Machine-learning estimates.

We ran an ML model of the study of adsorption in HSE06 (starting from r2SCAN's structures) on the (210) orthorhombic BeSc surface (space group Pnma) and found that its adsorption energy of CO by HSE06 is -2.7 eV.
We ran ML-RPBE on the (11-22) hexagonal Al4CdSi5Ni16SbRh6 surface (space group P-6m2) and found that its adsorption energy of N by RPBE is -0.1 eV.